Machine-learning estimates, not calculations

When the monoclinic MoO₂ (100)/Rh₂P (110) interface is calculated with ML-estimated r²SCAN+rVV10, the work of separation is 1.48 J/m².
We ran ML-estimated r²SCAN+rVV10 on the VRh₃ (100)/TiB₂ (101̄2) interface and found that its work of separation is 5.15 J/m².